A machine-learned model estimated all of the following values to approximate the stated functional; they are not calculations or measurements. Some random noise has been added.

The estimated HSE06 value of the binding energy (drop in energy from two distant neutral defects to one neutral pair) for interstitial Mn in the first coordination shell of substitutional S on the O site in HfSiO4 (I41/amd) is 0.2 eV.
Entry for a complex of the H_i defect and Pt at a site normally held by Sn at nearest-neighbour separation in SnO2: estimated HSE06 association energy (energy released on pairing, with all species neutral) = about 2.0 eV.
As for the As_O substitutional defect directly beside a single Cr interstitial in rhombohedral LaAlO3, the pair binding energy (neutral charge states, negative if unbound) with estimated HSE06 comes out at 4.2 eV.
Note on the first-neighbour pair formed by one Cu atom in an interstitial position and the Ga-on-W substitution in bulk 2H-WS2: pair dissociation energy (energy needed to split the neutral pair into isolated neutral defects) with estimated HSE06 is about 1.51 eV.
Estimated HSE06 pair stabilization energy (energy saved by combining two neutral defects into a neutral complex) for the nearest-neighbour configuration of substitutional P on the S site and a single O interstitial in bulk 2H-WS2: about 2.0 eV.
Estimated HSE06 | the Br_O substitutional defect with an extra Zn atom between lattice sites as its nearest neighbour in β-Ga2O3 | binding energy (separated minus paired, all defects neutral) | -0.85 eV
With estimated HSE06, the defect binding energy (pair and separate parts all uncharged, positive means bound) for the 1NN complex of one N atom in place of a host O atom with a single Sb atom replacing O in SiO2 (P3221) is 1.7 eV.
Here the neutral-state binding energy for SiC (F-43m) with interstitial N sitting right next to the Br-on-C substitution is given by estimated HSE06 as 1.22 eV.
Result for the Sn_Ga substitutional defect in the first coordination shell of Co substituting for Ga in GaN (P63mc), estimated HSE06 level, binding energy (neutral pair relative to its separate neutral parts, positive if bound): 0.9 eV.
For the binding energy (neutral pair relative to its separate neutral parts, positive if bound) for Sc at an interstitial site directly beside H at a site normally held by N in wurtzite GaN, the estimated HSE06 value is about 1.8 eV.
Checked the estimated HSE06 defect binding energy (pair and separate parts all uncharged, positive means bound) for substitutional C on the Cu site with the As_Cu substitutional defect as its nearest neighbour in cuprite Cu2O and got 0.4 eV.
The neutral-state binding energy for ZnS (F-43m) in which a vacancy on the Zn sublattice has captured one Cl atom in an interstitial position, according to estimated HSE06, is 3.73 eV.
Question: For the first-neighbour pair formed by the V_B defect and one Ta atom in place of a host B atom in cubic BN, what is the pair dissociation energy (energy needed to split the neutral pair into isolated neutral defects) in estimated HSE06? Answer: 5.9 eV.
What does estimated HSE06 give for the pair binding energy of a pair of adjacent defects in wurtzite GaN comprising S occupying one N site and the P_N substitutional defect (remark: all defects neutral)? 0.9 eV.
Estimated HSE06 defect binding energy (pair and separate parts all uncharged, positive means bound) for a complex of Mn on the Ga sublattice and interstitial Ag at nearest-neighbour separation in wurtzite GaN: 0.92 eV.
